Learned estimates of DFT results for real and hypothetical materials (not first-principles results).

## Ta₂SnO₆ [P2₁/m]
ML-r²SCAN results
CBM effective mass: 1.9 m_0

## H34C25Se2N10O6 [P21/c]
ML-r²SCAN+rVV10 results
CBM effective mass: 10 m_0

## O₁₉H₁₁Cl₂MnBr₃ [P-1]
ML-r²SCAN+rVV10 results
CBM effective mass: 4 m_0

## HfSr₄N₄ [P-43m]
ML-r²SCAN, without spin-orbit coupling, over all directions results
CBM effective mass: 0.4 m_0